{"formula": "a-Si₀.₆₃Al₀.₂₂B₀.₁₅O₀.₈₁N₀.₆₇", "xc": "ML-r2SCAN+rVV10", "remark": "a learned potential made the glass", "density (d) [g/cm³]": 2.69}
{"formula": "amorphous Hf64Sc31Te5 oxide", "xc": "ML-r2SCAN+rVV10", "remark": "a learned potential made the glass", "density (d) [g/cm³]": 7.76}